Machine-learning estimates, not calculations

wurtzite GaN, Ti replacing a Ga atom paired with an extra, interstitial C atom; ML-HSE06; pair binding energy (Ti_Ga(0) + C_i(0) → Ti_Ga–C_i(0)) 1.34 eV
β-Si3N4, Si substituting for N next to an extra, interstitial Li atom; surrogate HSE06; binding energy, neutral complex from neutral partners 3.48 eV
wurtzite AlN [P6₃mc, hexagonal], complex of a Zr dopant on an Al site and interstitial vanadium; ML-estimated HSE06; complex binding energy (positive if bound) for (Zr_Al–vanadiumᵢ)[+1] formed from Zr_Al[+1] + vanadiumᵢ[0] 0.99 eV
BN [F-43m], substitutional Al on the B sublattice paired with a F atom at an interstitial site; estimated HSE06; complex binding energy with E_F at the conduction band's bottom 0.6 eV
zinc-blende AlAs, Be on the Al site paired with substitutional Ga on the Al sublattice; ML-HSE06; fixed-charge binding energy for Be_Al(-1) + Ga_Al(0) → Be_Al–Ga_Al(-1) 0.01 eV
diamond cubic Si [Fd-3m], N_i defect directly beside a single B atom replacing Si; estimated HSE06; binding energy (positive if they attract) (between neutral defects) 1.73 eV
sinoite (Si2N2O), first-neighbour pair formed by one C atom in place of a host O atom and Na at a site normally held by Si; ML-estimated HSE06; reaction energy gain for C_O(+1) + Na_Si(+1) → C_O–Na_Si(+2) 4.07 eV
zinc-blende GaAs, extra, interstitial Be atom beside Se replacing an As atom; estimated HSE06; charge-neutral pair binding energy 0.3 eV
MgO [Fm-3m], extra C atom between lattice sites as a nearest neighbour of the Hf-on-Mg substitution; estimated HSE06; binding energy (attraction positive) for Hf_Mg(+2) + C_i(+3) → Hf_Mg–C_i(+5) -2.44 eV
2H-WSe2 [P63/mmc], F on Se's site next to I on Se's site; ML-HSE06; association energy for F_Se(+1) + I_Se(+1) → F_Se–I_Se(+2) -0.16 eV
β-Ga2O3, nearest-neighbor pair of F replacing an O atom and substitutional Ba on the Ga sublattice; estimated HSE06; binding energy (positive if they attract) (between neutral defects) 4.01 eV
InGaZnO4 [P2/m], 1NN complex of the Hf-on-In substitution with Ge at a site normally held by In, an ordered alloy; ML-HSE06; reaction energy gain for Ge_In(+1) + Hf_In(+1) → Ge_In–Hf_In(+2) -0.2 eV
4H-SiC, F at a Si site next to the Si vacancy; ML-estimated HSE06; binding energy of the neutral pair 2.8 eV
HfZrO4 [Pc], V_Hf-Li_i complex, an ordered alloy; ML-estimated HSE06; fixed-charge binding energy (q = +1) 1.74 eV
zinc-blende GaP, O on P's site next to Sn on Ga's site; ML-HSE06; Fermi-level-dependent binding energy at the valence band's top -0.38 eV
wurtzite ZnO, vacancy of O next to interstitial C; surrogate HSE06; binding energy for v_O(0) + C_i(+1) → v_O–C_i(+1) 1.17 eV
α-SnO [P4/nmm], 1NN complex of the N-on-O substitution with interstitial Fe; estimated HSE06; binding energy when E_F lies at the valence band's top 0.94 eV
zinc-blende InP, K on In's site next to interstitial C; surrogate HSE06; fixed-charge binding energy (q = +1) 1.55 eV
bixbyite In2O3, Cl interstitial with Be occupying one In site as its nearest neighbour; estimated HSE06; energy gain upon Be_In(0) + Cl_i(+1) → Be_In–Cl_i(+1) 0.94 eV
monoclinic ZrO2 [P21/c], complex of Li at an interstitial site and Al substituting for Zr at nearest-neighbour separation; estimated HSE06; binding energy associated with Al_Zr(-1) + Li_i(+1) → Al_Zr–Li_i(0) 1 eV
C [Fd-3m], first-neighbour pair formed by the Pt-on-C substitution and N at an interstitial site; ML-estimated HSE06; complex binding energy for total charge +1 2.93 eV
α-Al2O3, Cl_O-Li_Al complex; ML-HSE06; reaction energy gain for Cl_O(+1) + Li_Al(-2) → Cl_O–Li_Al(-1) 1.76 eV
rutile GeO2, Mn_Ge-Sb_Ge pair; estimated HSE06; binding energy evaluated at the valence band's top -0.58 eV
HfSiO4 [I41/amd], first-neighbour pair formed by a vacancy left by a missing Si atom and La occupying one Hf site; ML-estimated HSE06; binding energy (positive if they attract) (La_Hf(-1) + v_Si(0) → La_Hf–v_Si(-1)) 0.8 eV